Estimated by a model fitted to DFT

Compound & Method & Remark & Interfacial work of separation [J m⁻²] \\
\hline
Fm-3m K2Te(110) on Pnnm RuSb2(110) & ML-r2SCAN+rVV10 & - & 0.5 \\
Pm-3m MgAu(110) on I4/mcm Mo2B(001) & ML-r2SCAN+rVV10 & - & 3 \\
Fm-3m Pd(100) on Pnma Ni2Ge(001) & ML-r2SCAN+rVV10 & - & 3.6 \\
W2C(101)/Pb(001) interface & ML-r2SCAN+rVV10 & this method has passed no lab check, and failed one on pairs that react & 2 \\